Predictions of a model fitted to DFT for materials that may not exist.

Formula & Space group & Theory & Plasma frequency [eV] \\
\hline
hexagonal Y5Ge3 & P63/mcm & ML-r2SCAN meta-GGA & 1.66 \\
Cu4Zn3Ga & P4/mmm & ML-r2SCAN meta-GGA & 8.71 \\